Estimates, from a fitted model

Each compound, then its ML-estimated ionisation potential [eV]
Cs$_{2}$AgBiBr$_{3.8}$I$_{2.2}$ is 6.2
ZrFeO3 is 5.0
In$_{0.9085}$Bi$_{0.0185}$Te is 4.9
CsNa$_{2}$As is 2.1
RbTl$_{2}$MoF$_{6}$ is 4.5
H6GeI3CN is 5.5
HfO0.05Se1.95 is 6.2
Sn$_{2.25}$Pb$_{0.75}$N$_{4}$ is 5.4
K$_{2}$Na$_{15}$Si$_{4}$Sb$_{9}$As$_{2}$ is 3.2
Cs$_{3}$Ag$_{2}$Br$_{5}$ is 6.0
TaZnCl$_{5}$ is 7.4
NiSeS$_{3}$ is 5.8
CaCuSeF is 4.8
Eu$_{4}$Fe$_{2}$Ge$_{3}$As$_{8}$ is 4.1
Ga$_{4}$CoAsS$_{9}$ is 6.3
trigonal ZrS$_{1.6}$O$_{0.4}$ (P$\bar{3}$m1) is 7.1
monoclinic Cu$_{1.77}$Li$_{0.23}$SnS$_{3}$ (Cc) is 5.5
Cs$_{3}$Sb$_{2}$Ru$_{2}$Br$_{15}$ is 5.9
rhombohedral CuYSe$_{2}$ (R3m) is 5.4
Tl$_{3}$BiS$_{3}$ is 5.0
Na$_{0.3}$Cs$_{2.7}$Sb$_{2}$I$_{9}$ is 5.8
Rb2ZnGeTe4 is 5.3
CaVTeF is 4.4
Sn0.7Pb0.3I2 is 5.9